Rough figures, taken from calculations and perturbed at random

Formula  Symmetry  Case  Method  Remark  Result
β-Ga2O3  C2/m  Al on the Ga site paired with Be at a Ga site  approximate HSE06  -  transition level below conduction band (0/-1) 2.81 eV
m-ZrO2  -  N_O-Sr_Zr pair  approximate HSE06  -  binding energy associated with N_O(+1) + Sr_Zr(-2) → N_O–Sr_Zr(-1) 1.3 eV
hexagonal La2O3  -  interstitial Ag atoms, q = +1  approximate HSE06  -  kinetic barrier to long-range diffusion (within the (0 0 1) plane) 0.49 eV
crystalline InGaZnO4, with Ga and Zn ordered in rows  -  Hf atom occupying an In site paired with a V_In vacancy  approximate HSE06  Hf_In–v_In can rearrange into a lower defect  fixed-charge binding energy (q = -1) 1.08 eV
monoclinic HfO2  P21/c  Sn occupying one Hf site and a single Ca atom replacing Hf on neighbouring sites  approximate HSE06  the host may rearrange around Ca_Hf–Sn_Hf(0)  location of ε(0/-2) above the valence band edge 1.49 eV
bixbyite In2O3  -  Be interstitial carrying total charge +2  approximate HSE06  -  long-range migration barrier (in all three dimensions) 1.96 eV
alpha-GaN  -  complex of calcium replacing a gallium atom and calcium replacing a gallium atom  approximate HSE06  the host may rearrange around Ca_Ga–Ca_Ga(+1)  charge transition level (+1/-1) below the conduction band minimum 2.42 eV
3C-SiC  F-43m  N in place of one C atom paired with a vacant Si site  approximate HSE06  v_Si can rearrange into a lower defect  binding energy associated with N_C(+1) + v_Si(-1) + e⁻ → N_C–v_Si(-1) 2.25 eV
α-Al2O3  R-3c  C on the O sublattice with one C atom in place of a host Al atom as its nearest neighbour  approximate HSE06  a level of C_Al–C_O may be missing  fixed-charge binding energy (q = 0) 4.4 eV
Cu2O  Pn-3m  interstitial Br diffusion, cuprite, charge -1  approximate r2SCAN  The lowest form's or the saddle's largest moves, in the smaller cell and then in HSE06, add up to over 0.8 Å, so HSE06's value is less sure  migration barrier (in all three dimensions) 0.39 eV
HfZrO4  Pc  Si_Hf-Ta_Hf complex, an ordered alloy  approximate HSE06  -  energy gain upon Si_Hf(+1) + Ta_Hf(+1) → Si_Hf–Ta_Hf(+2) -0.28 eV
bixbyite Sc2O3  -  H in interstitial configuration carrying total charge +1  approximate r2SCAN  -  migration energy (in all three dimensions) 0.88 eV
zircon-type HfSiO4  -  complex of Si on the Hf sublattice and one P atom in place of a host Si atom at nearest-neighbour separation  approximate HSE06  P_Si–Si_Hf(-4) may not be converged; the host may rearrange around P_Si–Si_Hf(-4)  -1/-4 charge-state transition energy above the VBM 5.98 eV
alpha-SnO  -  O vacancy beside substitutional Ga on the Sn sublattice  approximate HSE06  -  thermodynamic +1/-1 level above the valence band 0.55 eV
C  Fd-3m  vanadium migration by the interstitial mechanism, diamond-cubic, charge 0, unpaired electrons: 1  approximate r²SCAN  -  three-dimensional migration energy 1.64 eV